Values estimated by a neural network.

With an ML model of a learned potential, we obtain for a-AlYSiOx (Al:Y:Si = 72:18:10) a density (d) of 3.34 g/cc.
Calculations on the junction between In0.75Ga0.25As0.3125P0.6875 and AlSb, strained to GaAs0.375P0.625 (001) with ML-HSE06 with spin–orbit coupling (remark: this method failed a lab check) yield a conduction-band offset (second layer minus the first layer) of -0.06 eV.